| Formula | Symmetry | Case | Theory | Remark | Result |
|---|---|---|---|---|---|
| B5H5Cs | P-3m1 | - | ML-r²SCAN+rVV10 | - | hole mass 6.9 m_e |
| ZrRhGa | P63/mmc | (20-21) slab | ML-r2SCAN | - | surface energy 1.69 J/m2 |
| RbLiTl2AgCl5 | P1 | - | ML-r²SCAN+rVV10 | - | hole mass 2.16 m_e |
| AgCuMgThO4 | I-4 | oxygen-site chlorine | ML-DD-RSH-CAM | further charges may be stable | transition level above valence band (+1/0) 2.60 eV |